Within ML-r²SCAN, Al₁₆Ba₉O₃₆Sr₃ [Fmm2] is found to have an optical permittivity ε_opt of 2.95.

Within ML-HSE, La₃N₅W [I4/mcm] is found to have an optical permittivity ε_opt of 7.51.

Within ML-HSE, Br₉Hg₂IMn₂Tl₂ [P6₃/mmc] is found to have an optical permittivity ε_opt of 4.21.

LaNbO₆Si [C2] was studied in ML-r²SCAN, where its optical permittivity ε_opt equals 3.96.

Within ML-HSE, Mg3ZnSe4 [P-43m] is found to have an optical permittivity ε_opt of 4.60.

Within ML-HSE, α-zirconium(IV) molybdate is found to have an optical permittivity ε_opt of 3.59.

K3HgB2Mo2H6Cl11 [C2/m] was studied in ML-HSE, where its optical permittivity ε_opt equals 2.78.

Within ML-r²SCAN, Be₂Mo₂N₈Sr₃Zn [I4̄2m] is found to have an optical permittivity ε_opt of 6.01.

Au₂Ca₂O₇ [Imma] was studied in ML-HSE, where its optical permittivity ε_opt equals 5.74.

Within ML-r2SCAN and r2SCAN+rVV10, AuBr₄Cs₄Ga [Pm] is found to have an optical permittivity ε_opt of 3.23.

LiO₄TiV [P4₃22] was studied in ML-r2SCAN+U and HSE06, where its optical permittivity ε_opt equals 4.55.

Within ML-HSE, Fe₂O₁₆P₄Pb₃ [P2₁/c] is found to have an optical permittivity ε_opt of 3.66.